Estimates, from a fitted model

# ML-estimated bandgap [eV]
InAuP2Cl4: 2.45
CuBiPbS2.01Se0.99: 0.61
In0.8Se0.72Si0.28Te0.2: 1.18
NaErZnS3: 3.23
Rb2Sr(SeO3)2: 5.01
AgAl0.7Ga0.3Te2: 1.85
calcium phosphide: 1.65
Rb2LiYCl6: 7.24